Q: What does ML-r²SCAN give for a-Ti41Zn20N39 (at.%) (remark: a learned potential made the glass; the modulus is about 15% above a fully relaxed glass's)?
A: The Young's modulus is 166 GPa.

Task: estimate the ML-r²SCAN result for Mo52Zr34Pb14 metallic glass (at.%) (remark: a learned potential made the glass; the modulus is about 15% above a fully relaxed glass's).
Answer: Young's modulus 92 GPa

Task: estimate the ML-r2SCAN+rVV10 result for a-Si0.68Al0.17La0.09B0.06O0.826N0.676 (remark: a learned potential made the glass).
Answer: Young's modulus 136 GPa

Q: What does ML-r2SCAN+rVV10 give for amorphous La51Si49 oxide (remark: a learned potential made the glass)?
A: The Young's modulus is 77 GPa.

Task: estimate the ML-r2SCAN+rVV10 result for a-(SiO2)0.691(CaO)0.245(P2O5)0.064 (remark: a learned potential made the glass).
Answer: Young's modulus 61 GPa

Q: What does ML-r2SCAN+rVV10 give for amorphous Hf31La30W24Lu15 oxide (remark: a learned potential made the glass)?
A: The Young's modulus is 84 GPa.

Task: estimate the ML-r2SCAN+rVV10 result for a-Ge35As36Te29 (at.%) (remark: a learned potential made the glass).
Answer: Young's modulus 32 GPa

Q: What does ML-r2SCAN+rVV10 give for amorphous Hf61H39 at 1.435 g/cm³ (remark: a learned potential made the glass)?
A: The Young's modulus is 85 GPa.

Q: What does ML-r2SCAN+rVV10 give for a-Si0.9Ca0.1O1.707N0.129 (remark: a learned potential made the glass)?
A: The Young's modulus is 76 GPa.

Task: estimate the ML-r2SCAN+rVV10 result for a-P39C61 (at.%, 2.618 g/cc) (remark: a learned potential made the glass).
Answer: Young's modulus 248 GPa

Task: estimate the ML-r²SCAN result for Fe44Y14Ga6B36 metallic glass (at.%) (remark: a learned potential made the glass; the modulus is about 15% above a fully relaxed glass's).
Answer: Young's modulus 141 GPa

Task: estimate the ML-r2SCAN+rVV10 result for amorphous Mn74Hf26 oxide (remark: a learned potential made the glass).
Answer: Young's modulus 62 GPa